Neural-network predictions for materials that may not exist (not simulated directly)

Formula	Space group	Method	Interband contribution to ε2 at 1 eV
In2MgSn2	P4/mbm	ML-r²SCAN	73
S5SiTm2Y4	Pmm2	ML-r²SCAN	7.8
LaAg2GeSi	I4mm	ML-r²SCAN	25.4
Ce5Ge3C	P42/mcm	ML-r²SCAN	22.7
La2PdRh3Si4	P-4m2	ML-r²SCAN	37.7
S5Ta14	Pnma	ML-r²SCAN	43.7
Au15Ga2Rh3Ru2V9	Pbam	ML-r²SCAN	45.3
Al5Cu6Sm	Fddd	ML-r²SCAN	40.0